## CeCrBO5 (C2/c)
ML-r2SCAN+U results
remark: without LO-TO splitting
maximum zone-center phonon frequency (no LO-TO splitting): 962 1/cm

## Ca2GaBiO9 (Pca2_1)
ML-r²SCAN results
remark: without LO-TO splitting
maximum zone-center phonon frequency (no LO-TO splitting): 879 1/cm

## K2MgPt2O6 (C2/m)
ML-r²SCAN results
remark: without LO-TO splitting
maximum zone-center phonon frequency (no LO-TO splitting): 588 1/cm

## Hf2(SiN2)F6 (I222)
ML-r2SCANh results
remark: without LO-TO splitting
maximum zone-center phonon frequency (no LO-TO splitting): 1000 1/cm